ML estimates for materials that may not exist (not calculations):

Calculations on Ca9V4Zn3Fe2Mo3W2 [C2] with ML-DFT (r2SCAN) yield a predicted band gap of 0.00 eV.